Within ML-r²SCAN, Hf3TeO8 in P-43m, no. 215 is found to have an elastic stiffness C11 of 332 GPa.
AgNaB2O4 in P-6m2, no. 187 was studied in ML-r²SCAN, where its elastic stiffness C11 equals 166 GPa.
CaNi2Si3 in Cmcm, no. 63 was studied in ML-r²SCAN, where its elastic stiffness C11 equals 192 GPa.
Y9In3C2 in P-3m1, no. 164 was studied in ML-r²SCAN, where its elastic stiffness C11 equals 136 GPa.
Sr3Fe2Sn4Bi2O17 in R-3m, no. 166 was studied in ML-r2SCAN+U, where its elastic stiffness C11 equals 257 GPa.
ZrNiPd in P4/m, no. 83 was studied in ML-r²SCAN, where its elastic stiffness C11 equals 220 GPa.
Y2AuGa8 in P4/mmm was studied in ML-r²SCAN, where its elastic stiffness C11 equals 131 GPa.
Rh4InTi6 in I-42m, no. 121 was studied in ML-r²SCAN, where its elastic stiffness C11 equals 248 GPa.
Within ML-r²SCAN, Bi2Sc2Al2O9 in Pbam, no. 55 is found to have an elastic stiffness C11 of 189 GPa.
Within ML-r2SCAN+rVV10, Cs2SiS3 in C2/m, no. 12 is found to have an elastic stiffness C11 of 31 GPa.
Within ML-r²SCAN, SnRh3B2 in P6/mmm, no. 191 is found to have an elastic stiffness C11 of 363 GPa.
Within ML-r²SCAN, CaZn2NiGe2 in P-6m2 is found to have an elastic stiffness C11 of 167 GPa.
Within ML-r²SCAN, LaMgInSn in Pmmm, no. 47 is found to have an elastic stiffness C11 of 93 GPa.
Within ML-r²SCAN, BiPdO3 in P21/m, no. 11 is found to have an elastic stiffness C11 of 210 GPa.
Within ML-r²SCAN, YZr2Si2 in P4/mbm, no. 127 is found to have an elastic stiffness C11 of 221 GPa.
ordered In0.25Ga0.625Al0.125 in P-1, no. 2 was studied in ML-r²SCAN, where its elastic stiffness C11 equals 80 GPa.
Sr2Au4HgAl3 in P-4m2, no. 115 was studied in ML-r²SCAN, where its elastic stiffness C11 equals 106 GPa.
Ba5BiB3P3Se13 in R3c, no. 161 was studied in ML-r2SCAN+rVV10, where its elastic stiffness C11 equals 55 GPa.
Within ML-r²SCAN, ScMn4Cu5 in P4/mmm, no. 123 is found to have an elastic stiffness C11 of 142 GPa.
YbSe3B2 in P6/mmm, no. 191 was studied in ML-r²SCAN, where its elastic stiffness C11 equals 130 GPa.
Within ML-r²SCAN, EuCo5As3 in Cmcm, no. 63 is found to have an elastic stiffness C11 of 214 GPa.
SrBa2Pt2Ti2 in R-3m, no. 166 was studied in ML-r²SCAN, where its elastic stiffness C11 equals 66 GPa.
Sr2Ti30Tl3Sb5 in P42/mmc, no. 131 was studied in ML-r²SCAN, where its elastic stiffness C11 equals 164 GPa.
Within ML-r²SCAN, Sc3NiAg3Si2 in P-62m, no. 189 is found to have an elastic stiffness C11 of 183 GPa.